Machine-learning estimates, not calculations

formula  method  remark  work of separation [J/m²]
TaB(111) covered by Cu(111)  ML-predicted r2SCAN+rVV10  this method has passed no lab check, and failed one on pairs that react  3.65
Ir2Si(001) (Pnma)/Nd2O2Se(01-11) (P-3m1)  ML-predicted r2SCAN+rVV10  this method failed a lab check: work of separation  1.49
TiAl3(001) (I4/mmm)/Nb3Ge(110) (Pm-3n)  ML-predicted r2SCAN+rVV10  -  4.03
P-3m1 Ti2O(10-10) on P-6m2 WN(10-10)  ML-predicted r2SCAN+rVV10  -  4.34
HfW2(111) (Fd-3m)/W5Si3(101) (I4/mcm)  ML-predicted r2SCAN+rVV10  -  5.48
MgGeAs2(001) (I-42d)/Mg3NF3(100) (Pm-3m)  ML-predicted r2SCAN+rVV10  -  1.04
SrMg2Sb2(0001) (P-3m1)/SrCl2(111) (Fm-3m)  ML-predicted r2SCAN+rVV10  -  0.67
Im-3m Li(111) on P4/nmm SrHBr(001)  ML-predicted r2SCAN+rVV10  this method failed a lab check: work of separation  0.28
R-3 MgTiO3(01-12) on Pnma NaMgF3(010)  ML-predicted r2SCAN+rVV10  -  1.6
WSi2(101) (I4/mmm)/CaCl2(100) (Pnnm)  ML-predicted r2SCAN+rVV10  this method failed a lab check: work of separation  0.35
W(100) (Im-3m)/ZrB2(10-11) (P6/mmm)  ML-predicted r2SCAN+rVV10  -  4.77
Pm-3m Ti3AlN(110) on P63/mmc Cr2AlC(0001)  ML-predicted r2SCAN+rVV10  -  4.91